Calculated results with some random noise added

With approximate HSE06, we obtain for P in place of one C atom beside substitutional B on the C sublattice in C (Fd-3m) an equilibrium binding energy at the conduction band's bottom of 0.16 eV.

Calculations on the Mg_Ti-Nb_Ti complex in rutile TiO2 (P42/mnm) with approximate HSE06 (remark: sensitive to the host's soft mode) yield a binding energy (positive if they attract) (between neutral defects) of 2.53 eV.

With approximate HSE06, we obtain for Be at a site normally held by Ga adjacent to a single Be atom replacing Ga in wurtzite GaN (P63mc) (remark: the host may rearrange around Be_Ga–Be_Ga(+1)) a position of the +1/-1 level above the VBM of 0.96 eV.

Calculations on the nearest-neighbour configuration of Nb at a site normally held by Hf and Ba occupying one Hf site in monoclinic HfO2 with approximate HSE06 yield a -2/-3 thermodynamic level (from VBM) of 4.46 eV.

With approximate HSE06, we obtain for a nearest-neighbor pair of niobium replacing a zirconium atom and carbon substituting for oxygen in monoclinic ZrO2 a binding energy (positive if they attract) (Fermi level at the conduction band's bottom) of -0.7 eV.

With approximate HSE06, we obtain for the first-neighbour pair formed by C at a site normally held by As and a single C atom replacing As in In0.5Ga0.5As, with In and Ga in alternate (001) planes (the real alloy is mostly random) an energy released by the reaction C_As(-1) + C_As(-1) → C_As–C_As(-2) of -0.1 eV.

Calculations on the C_N substitutional defect and Sc at a site normally held by Al side by side in w-AlN with approximate HSE06 yield a +3/0 thermodynamic level (from VBM) of 0.27 eV.

With approximate HSE06, we obtain for substitutional Cu on the Ga site and the B-on-Ga substitution on neighbouring sites in cubic GaAs an equilibrium binding energy at the conduction band's bottom of -0.27 eV.

With approximate HSE06, we obtain for the Ga_Si-H_i pair in α-quartz SiO2 (P3221) a 0/-2 level, VBM-referenced of 6.52 eV.

With approximate HSE06, we obtain for Fe on Ga's site next to Zr on Ga's site in β-Ga2O3 a binding energy evaluated at the conduction band's bottom of 0.44 eV.

Calculations on the F_S substitutional defect with a single Re atom replacing Mo as its nearest neighbour in bulk 2H-MoS2 with approximate HSE06 (remark: the donor level of Re_Mo is probably too deep) yield a binding energy (positive if they attract) (F_S(0) + Re_Mo(+1) → F_S–Re_Mo(+1)) of 0.02 eV.

Calculations on S at a site normally held by Si and Te occupying one Si site on neighbouring sites in diamond cubic Si (Fd-3m) with approximate HSE06 yield a charge-conserving binding energy for S_Si(0) + Te_Si(+1) → S_Si–Te_Si(+1) of 2.41 eV.

With approximate HSE06, we obtain for a P_Se substitution paired with substitutional tantalum on the tungsten sublattice in 2H-WSe2 (P63/mmc) a thermodynamic 0/-1 level above the valence band of 0.12 eV.

With approximate HSE06, we obtain for C on O's site next to Y on Hf's site in Hf0.5Zr0.5O2 in hafnia's polar orthorhombic form, with Hf and Zr in alternate (001) planes (remark: the host may rearrange around C_O–Y_Hf(+5); C_O–Y_Hf(+5) may not be converged; the host may rearrange around C_O(+6); C_O(+6) may not be converged; the host may rearrange around Y_Hf(+1)) a pair binding energy for a Fermi level at the host's own trapped hole's level of 0.38 eV.

Calculations on an O_N substitution next to substitutional silicon on the boron sublattice in h-BN (P63/mmc) with approximate HSE06 (remark: O_N–Si_B(-2) may not be converged) yield a 0/-2 thermodynamic level (from VBM) of 5.56 eV.

With approximate HSE06, we obtain for the Si_C-O_i complex in 4H-SiC a binding energy of the complex formed via Si_C(0) + O_i(-2) → Si_C–O_i(-2) of 0.45 eV.